ML estimates for known or invented materials (not simulated directly)

With ML-r2SCAN+rVV10, we obtain for an In (110) [I4/mmm]/NdRhO3 (100) [Pnma] junction (remark: this method failed a lab check) a work of separation of 1.79 J/m².
Calculations on a TaN (11-20) [P-62m]/InOF (100) [Fddd] junction with ML-r2SCAN+rVV10 (remark: this method failed a lab check) yield a work of separation of 1.40 J/m².
With ML-r2SCAN+rVV10, we obtain for a Bi2SiO5 (100) [Cmc2_1]/As2Te3 (100) [C2/m] junction (remark: this method failed a lab check) a work of separation of 0.32 J/m².
With ML-r2SCAN+rVV10, we obtain for a SiO2 (001) [P4_12_12]/AgAlS2 (101) [I-42d] junction (remark: this method failed a lab check) a work of separation of 1.78 J/m².
Calculations on a Ca3PN (110) [Pm-3m]/RbHoSe2 (10-11) [R-3m] junction with ML-r2SCAN+rVV10 (remark: this method failed a lab check) yield a work of separation of 0.58 J/m².
Calculations on a CaMg2Sb2 (0001) [P-3m1]/As2Ge2Se (0001) [R-3m] junction, fit 2 with ML-r2SCAN+rVV10 (remark: this method failed a lab check) yield a work of separation of 0.48 J/m².
With ML-r2SCAN+rVV10, we obtain for a Hf (0001) [P6_3/mmc]/KHoS2 (0001) [R-3m] junction (remark: this method failed a lab check) a work of separation of 0.26 J/m².
With ML-r2SCAN+rVV10, we obtain for a Nb3S4 (11-20) [P6_3/m]/ZrO2 (110) [P2_1/c] junction, fit 2 (remark: this method failed a lab check) a work of separation of 1.00 J/m².
With ML-r2SCAN+rVV10, we obtain for a BaF2 (110) [Fm-3m]/CuInSe2 (110) [I-42d] junction (remark: this method failed a lab check) a work of separation of 0.61 J/m².
With ML-r2SCAN+rVV10, we obtain for a RbLuS2 (0001) [R-3m]/SiO2 (001) [P4_12_12] junction (remark: this method failed a lab check) a work of separation of 0.84 J/m².
With ML-r2SCAN+rVV10, we obtain for a Li3Sb (110) [Fm-3m]/SnSe (100) [Pnma] junction (remark: this method failed a lab check) a work of separation of 0.56 J/m².
Calculations on Fm-3m Pt(111) on P63/mmc PtSb(10-10), fit 3 with ML-r2SCAN+rVV10 (remark: this method failed a lab check) yield a work of separation of 2.39 J/m².
Calculations on a Co2FeAl (110) [Fm-3m]/HoS (100) [Fm-3m] junction with ML-r2SCAN+rVV10 (remark: this method failed a lab check) yield a work of separation of 2.06 J/m².
Calculations on a La2O3 (0001) [P-3m1]/Ar (111) [Fm-3m] junction with ML-r2SCAN+rVV10 (remark: this method failed a lab check) yield a work of separation of 0.16 J/m².
Calculations on P63/mmc Hf(0001) on F-43m BP(110) with ML-r2SCAN+rVV10 (remark: this method failed a lab check) yield a work of separation of 3.83 J/m².
Calculations on a LuN (100) [Fm-3m]/CuGaSe2 (110) [I-42d] junction with ML-r2SCAN+rVV10 (remark: this method failed a lab check) yield a work of separation of 0.78 J/m².
With ML-r2SCAN+rVV10, we obtain for a Rb2PtS2 (011) [Immm]/CaP (10-10) [P-62m] junction (remark: this method failed a lab check) a work of separation of 0.70 J/m².
Calculations on a BaMoO3 (100) [Pm-3m]/Mo2C (010) [Pbcn] junction with ML-r2SCAN+rVV10 (remark: this method failed a lab check) yield a work of separation of 3.63 J/m².
With ML-r2SCAN+rVV10, we obtain for an IrGe4 (0001) [P3_121]/SiC (110) [F-43m] junction (remark: this method failed a lab check) a work of separation of 2.65 J/m².
With ML-r2SCAN+rVV10, we obtain for a MoTe2 (0001) [P6_3/mmc]/ScAlCS (01-12) [R-3m] junction (remark: this method failed a lab check) a work of separation of 0.38 J/m².
With ML-r2SCAN+rVV10, we obtain for a Pd2B (101) [Pnnm]/Na2O (110) [Fm-3m] junction (remark: this method failed a lab check) a work of separation of 1.33 J/m².
Calculations on a CaCN2 (01-12) [R-3m]/BiOCl (001) [P4/nmm] junction with ML-r2SCAN+rVV10 (remark: this method failed a lab check) yield a work of separation of 0.27 J/m².
Calculations on a LaPd3 (111) [Pm-3m]/Cu2CdSiS4 (110) [Pmn2_1] junction with ML-r2SCAN+rVV10 (remark: this method failed a lab check) yield a work of separation of 1.26 J/m².
With ML-r2SCAN+rVV10, we obtain for a ZnV2O6 (001) [C2/m]/HfO2 (010) [Pbca] junction (remark: this method failed a lab check) a work of separation of 1.70 J/m².
With ML-r2SCAN+rVV10, we obtain for a CoSi (100) [P2_13]/NaInSe2 (01-12) [R-3m] junction (remark: this method failed a lab check) a work of separation of 0.96 J/m².
Calculations on a SrBi2O4 (100) [C2/m]/Ge (100) [Fd-3m] junction, fit 2 with ML-r2SCAN+rVV10 (remark: this method failed a lab check) yield a work of separation of 0.55 J/m².
With ML-r2SCAN+rVV10, we obtain for a HfSi2 (010) [Cmcm]/ZrO2 (111) [Fm-3m] junction, fit 2 (remark: this method failed a lab check) a work of separation of 1.71 J/m².
With ML-r2SCAN+rVV10, we obtain for Fm-3m SnF3(111) on C2/m SrBi2O4(100) (remark: this method failed a lab check) a work of separation of 0.41 J/m².
With ML-r2SCAN+rVV10, we obtain for a BaSrTi2O6 (110) [I4mm] [perovskite (100)]/MoTe2 (0001) [P6_3/mmc] junction (remark: this method failed a lab check) a work of separation of 0.48 J/m².
With ML-r2SCAN+rVV10, we obtain for a Si (110) [Fd-3m]/BN (110) [F-43m] junction (remark: this method failed a lab check) a work of separation of 1.31 J/m².
With ML-r2SCAN+rVV10, we obtain for an YAg (111) [Pm-3m]/Ag2GeS3 (100) [Cmc2_1] junction (remark: this method failed a lab check) a work of separation of 3.22 J/m².
Calculations on R-3m KLaTe2(10-14) on I23 Bi12GeO20(100) with ML-r2SCAN+rVV10 (remark: this method failed a lab check) yield a work of separation of 0.82 J/m².